A fitted model's guesses for real and hypothetical materials:

Task: estimate the ML-r2SCAN+rVV10 result for Fdd2 Y₃Ge₅(011)/I4̄2d copper gallium diselenide (110) (remark: this method failed a lab check).
Answer: work of separation 1.04 J/m2

Q: What does an ML model of a dielectric-dependent hybrid with spin–orbit coupling give for the interface of K₀.₅Na₀.₅TaO₃ with Ba₀.₅Sr₀.₅ZrO₃ on PrScO₃(001) (remark: this method failed a lab check)?
A: The ΔE_v (K₀.₅Na₀.₅TaO₃ relative to Ba₀.₅Sr₀.₅ZrO₃) is 0.34 eV.

Q: What does ML-r2SCAN+rVV10 give for bilayer PbBr2 (remark: this method failed a lab check)?
A: The work of separation is 0.200 J/m2.

Task: estimate the ML-r2SCAN+rVV10 result for Pmmn Ag₃Sn(100)/R3̄ Ba₂BiSbO₆(0001) (remark: this method failed a lab check).
Answer: work of separation 0.59 J/m2

Q: What does ML-r2SCAN+rVV10 with HSE06 band edges give for Ta(110) on WO3(010) (monoclinic tungsten trioxide structure)?
A: The n-type Schottky barrier is -0.17 eV.

Q: What does ML-r2SCAN+rVV10 give for Fm3̄m neodymium monosulfide (100)/I4̄2m Zr₃GeO₈(001), lattice match 2 (remark: this method failed a lab check)?
A: The work of separation is 1.46 J/m2.

Q: What does an ML model of a dielectric-dependent hybrid with spin–orbit coupling give for the interface of Ba₀.₅Pb₀.₅Zr₀.₂₅Hf₀.₇₅O₃ with BiAl₀.₂₅Sc₀.₇₅O₃ on LaAl₀.₅Ga₀.₅O₃(001) (remark: this method failed a lab check)?
A: The ΔE_c (BiAl₀.₂₅Sc₀.₇₅O₃ relative to Ba₀.₅Pb₀.₅Zr₀.₂₅Hf₀.₇₅O₃) is -0.01 eV.

Q: What does ML-r2SCAN give for a-AlLuB (atomic ratio Al:Lu:B = 57:17:26) (remark: a learned potential made the glass)?
A: The mass density is 5.48 g/cc.